In place of calculations or measurements, all entries below give a machine-learned model's estimate of what the named method would yield. Some random noise has been added.

The entry for the Sr(111)/C-terminated WC(0001) (tungsten carbide type) junction incorporating 9.4 atoms of B per square nanometre (remark: not checked against measurements) records the estimated r2SCAN meta-GGA interfacial work of separation (both surfaces relaxed, impurity retained by the one that binds it more strongly) as 2.18 J m⁻².
In this work, the film-substrate work of separation (including relaxation, with the impurity remaining on the surface where it is more stable) for Pd(001) on SnO2(101) (rutile type) with H at 11.7 atoms per nm² between them (remark: not checked against measurements) at the estimated r2SCAN meta-GGA level is 0.9 J m⁻².
In estimated r2SCAN+rVV10, the work of separation (relaxed, with the impurity staying on whichever surface gives the lower energy) associated with Rh(111) on Hf-terminated SrHfO3(101) (orthorhombic perovskite type) with 7.5e14 H atoms per square centimetre between them (remark: this method failed a lab check: a work of adhesion's change between two substrates) is 1.0 J m⁻².
Result for the Sb(0001)/Re-terminated ReB2(0001) (rhenium diboride type) interface after the addition of O at a coverage of 2.29 ML (remark: not checked against measurements), estimated r2SCAN meta-GGA level, relaxed adhesion energy (work per area to split the interface, minimized over which surface keeps the impurity): 0.0 J m⁻².
We consider the V(110)/LiTaO3(10-10) (lithium niobate type) stack with Mn at a dose of 9.2e14 cm^-2 between the layers (remark: not checked against measurements), for which the estimated r2SCAN meta-GGA work of separation (relaxed, with the impurity staying on whichever surface gives the lower energy) is about 1.60 J m⁻².
